Output of a DFT surrogate for real and hypothetical materials.

formula; space group; system; theory; result
TiTa2Co2; P4/mbm; (201) surface; ML-DFT-r2SCAN; specific surface energy 2.54 J/m²
(10-14)-oriented Hf2Zr3N4 surface; P-3m1; -; ML-DFT-r2SCAN; work function φ 2.79 eV
(11-20)-oriented Ba3Nb2O8 surface; R-3m; -; ML-DFT-r2SCAN; specific surface energy 0.63 J/m²
CdMn3S4; P-43m; -; ML-r²SCAN+rVV10; directionally averaged lattice thermal conductivity κl at room temperature for a monoisotopic composition (Peierls–Boltzmann equation, r2SCAN) 10.6 W/(m K)